Bi-II, dilute Cu dopant / ML-r2SCAN+rVV10 / heat of solution from its element 1.14 eV
W<sub>7</sub>MoSe<sub>16</sub> (P-6m2, no. 187), As-for-Se substitution / ML-r2SCAN+rVV10 with HSE06 band edges (remark: further charges may be stable) / transition level above valence band (+1/0) 0.01 eV
In<sub>3</sub>SbSe<sub>2</sub> (Immm, no. 71), (107)-oriented surface / ML-BEEF-vdW, on RPBE's structures / adsorption energy of O by BEEF-vdW 0.83 eV
La<sub>2</sub>Y<sub>3</sub>Sb<sub>5</sub> (P1, no. 1) / ML-DFT-LDA / estimated band gap 0.00 eV
Ca3Pd4Al4 (I-43m) / ML-r²SCAN / bulk modulus 81 GPa
CsSm2CuSe4 (Cmcm) / ML-r2SCAN and r2SCAN+rVV10 / electronic permittivity 6.66
Hf<sub>2</sub>MnRh (Fm-3m, no. 225) / ML-r²SCAN / energy of formation -0.52 eV/atom
Cd2Sn2As3P (C2), P vacancy / ML-DD-RSH-CAM (remark: further charges may be stable) / transition level above valence band (+1/0) 0.42 eV
LaCoBe2N4 (Immm) / ML-r²SCAN / energy of formation -0.79 eV/atom
Lu<sub>3</sub>Mg/a-Al<sub>2</sub>O<sub>3</sub> stack / ML-r²SCAN (remark: a learned potential made the glass) / unrelaxed work of separation 3.70 J/m²
amorphous Zn73Ti16Al11 oxide / ML-r2SCAN+rVV10 (remark: a learned potential made the glass) / formation energy -2.12 eV/atom
Sc<sub>4</sub>SnTiGa<sub>2</sub> (R-3m, no. 166) / ML-r²SCAN / estimated band gap 0.00 eV
Na<sub>8</sub>SiO<sub>6</sub> (P6<sub>3</sub>cm, no. 185) / ML-r²SCAN / static permittivity 6.24
Sc<sub>5</sub>Bi<sub>3</sub> (Pnma, no. 62), neutral missing Sc atom, scandium-rich environment / ML-r²SCAN / defect formation energy 0.73 eV
Ge<sub>16</sub>Si<sub>23</sub>Sb<sub>8</sub>Se<sub>53</sub> glass / ML-r2SCAN with HSE06's shift (remark: a learned potential made the glass; this method failed a lab check) / estimated Tauc gap 1.39 eV
interface of β-(In<sub>0.125</sub>Ga<sub>0.875</sub>)<sub>2</sub>O<sub>3</sub> with β-AlGaO<sub>3</sub>, coherently strained to (−201)-oriented β-Al<sub>0.25</sub>Ga<sub>1.75</sub>O<sub>3</sub> / an ML model of a dielectric-dependent hybrid + spin-orbit coupling (remark: this method failed a lab check) / electron barrier from the first layer into the second 0.92 eV
CuPd(110)/ZrO2-terminated BaZrO<sub>3</sub>(001) (cubic perovskite structure) interface / ML-r2SCAN+rVV10 (remark: this method failed a lab check) / work of separation 1.33 J/m²
BaLiTa2Sn4Mo2 (P-6), (10-10) surface / ML-r²SCAN / work function 3.30 eV
Li<sub>2</sub>Ba<sub>4</sub>O<sub>5</sub> (P-3m1, no. 164) / ML-r2SCAN+rVV10 / bulk modulus 74 GPa
amorphous Si48La41Al11 oxide / ML-r2SCAN+rVV10 (remark: a learned potential made the glass) / formation energy -3.38 eV/atom
TaNb<sub>2</sub>C<sub>2</sub> (Immm, no. 71) / ML-r²SCAN / shear modulus 145 GPa
Ba<sub>3</sub>P<sub>2</sub>O<sub>8</sub>(0001) grown on CaMoO<sub>4</sub>(001) / ML-r2SCAN+rVV10 with HSE06 band edges / valence offset (film less substrate) 1.88 eV
NaInSe<sub>2</sub>(10-14) deposited on BiCuS<sub>2</sub>(001) / ML-r2SCAN+rVV10 (remark: this method failed a lab check) / work of separation 0.48 J/m²
AlC<sub>3</sub>N<sub>5</sub> (P2<sub>1</sub>2<sub>1</sub>2<sub>1</sub>, no. 19) / ML-r²SCAN (remark: without LO-TO splitting) / top optical phonon 2423 cm-1